Rough figures, taken from calculations and perturbed at random.

Result for interstitial titanium diffusion in tetragonal tin monoxide (P4/nmm, #129, +2 charge state) (remark: r2SCAN's barrier changed by +0.40 eV from the smaller supercell to the larger, so it may not be converged in the cell's size), approximate r2SCAN level, E_mig within the (0 0 1) plane: 2.65 eV.
The E_mig within the (0 0 1) plane for S migration by the interstitial mechanism in AlN (P63mc, wurtzite, charge -2) (remark: r2SCAN's barrier changed by +0.35 eV from the smaller supercell to the larger, so it may not be converged in the cell's size), according to approximate HSE06, is about 1.1 eV.
The value we adopt for the approximate HSE06 E_mig within the (0 1 0) plane of interstitial sulfur diffusion in ordered ferroelectric HZO (Pc, #7, -2 charge state) (remark: In r2SCAN a form with the displaced host atom further from the guest, or the host further rearranged, lies up to 0.2 eV below the lowest compact form) is 1.50 eV.
The approximate r2SCAN E_mig within the (0 0 1) plane for Ge migration by the interstitial mechanism in GaN (P63mc, wurtzite, charge +4) (remark: In r2SCAN a form with the displaced host atom further from the guest, or the host further rearranged, lies up to 0.5 eV below the lowest compact form) is 1.90 eV.
Evaluating the migration barrier along [0 1 0] for interstitial lithium diffusion in β-gallium oxide (C2/m, #12, +1 charge state) with approximate r2SCAN gives 0.12 eV.
Modelling interstitial chlorine diffusion in zinc-blende ZnS (F-43m, #216, +1 charge state) with approximate r2SCAN, one finds that the 3D migration barrier is 0.6 eV.
Using approximate HSE06, we find that the 3D migration barrier for migration of the Be_Mg–V_Mg pair in rock-salt magnesium oxide (Fm-3m, #225, -2 charge state) is 1.89 eV.
This section concerns migration of the B_Si–V_Si pair in 4H-silicon carbide (P6_3mc, #186, -2 charge state, unpaired electrons: 3), whose E_mig within the (0 0 1) plane in approximate r2SCAN is 3.23 eV.
Note that the approximate r2SCAN E_mig within the (0 0 1) plane for interstitial cobalt diffusion in wurtzite beryllium oxide (P6_3mc, #186, neutral, unpaired electrons: 1) is 1.0 eV.
At the approximate r2SCAN level, the migration barrier along [0 1 0] for interstitial nitrogen diffusion in θ-alumina (C2/m, #12, -3 charge state) is about 1.28 eV.
Approximate HSE06 puts the migration barrier along [0 0 1] for interstitial zinc diffusion in α-quartz silica (P3_221, #154, neutral) at 0.24 eV.
The E_mig within the (-1 0 2) plane for interstitial sodium diffusion in monoclinic hafnium oxide (P2_1/c, #14, +1 charge state), according to approximate r2SCAN, is 2.71 eV.
Next is H migration by the interstitial mechanism in Ti (P63/mmc, hcp), where approximate r2SCAN puts the 3D migration barrier at 0.5 eV.
Checked the approximate r2SCAN 3D migration barrier for migration of the C_O–V_O pair in α-quartz silica (P3_221, #154, neutral, unpaired electrons: 2) (remark: The r2SCAN search in the smaller supercell gave a path whose top lies 0.2 eV above this path's highest saddle in that same cell) and got 4.25 eV.
For interstitial helium diffusion in bulk 2H-tungsten diselenide (P6_3/mmc, #194, neutral), the approximate r2SCAN E_mig within the (0 0 1) plane is about 0.52 eV.
The 3D migration barrier obtained with approximate r2SCAN for interstitial carbon diffusion in rutile germanium dioxide (P4_2/mnm, #136, +2 charge state) is about 3.4 eV.
Question: For migration of the Cd_Ca–V_Ca pair in fluorite-type calcium fluoride (Fm-3m, #225, -2 charge state), what is the 3D migration barrier in approximate HSE06? Answer: about 2.15 eV.
For migration of the Ta_Hf–V_Hf pair in monoclinic hafnium oxide (P2_1/c, #14, -3 charge state), approximate r2SCAN gives the migration barrier along [0 0 1] as 4.28 eV.
